Task: estimate the ML-r2SCAN+rVV10 result for the Zn(0001)/Pt$_{2}$Si(100) interface (remark: this method failed a lab check).
Answer: interface separation energy 2.17 J/m2

Q: What does ML-r2SCAN+rVV10 give for the Zn(0001)/BaO-terminated BaTiO$_{3}$(001) interface (remark: this method failed a lab check)?
A: The interface separation energy is 0.65 J/m2.

Task: estimate the ML-r2SCAN+rVV10 result for the K(110)/BaF$_{2}$(110) interface (remark: this method failed a lab check).
Answer: interface separation energy 0.29 J/m2

Q: What does ML-r2SCAN+rVV10 give for the Fe(110)/SrF$_{2}$(111) interface (remark: this method failed a lab check)?
A: The interface separation energy is 0.58 J/m2.

Task: estimate the ML-r2SCAN+rVV10 result for the NiAl(110)/Al-terminated Ti$_{3}$AlC$_{2}$(0001) interface (remark: this method failed a lab check).
Answer: interface separation energy 2.94 J/m2

Q: What does ML-r2SCAN+rVV10 give for the CuAu(101)/NaTaO$_{3}$(010) interface (remark: this method failed a lab check)?
A: The interface separation energy is 0.59 J/m2.

Task: estimate the ML-r2SCAN+rVV10 result for K(110) on TiAl-ended Ti3AlC(001) (antiperovskite structure) (remark: this method failed a lab check).
Answer: interface separation energy 0.73 J/m2

Q: What does ML-r2SCAN+rVV10 give for Ir(111) on Mo2N(001) (anti-anatase structure) (remark: this method failed a lab check)?
A: The interface separation energy is 4.25 J/m2.